The room-temperature ML-estimated lattice constant of YGa$_{3}$Rh (I4mm, #107) is 5.581 Å.

The room-temperature ML-estimated lattice constant of P4/mmm Rb2PtBr3.65Cl0.35 is 8.17 Å.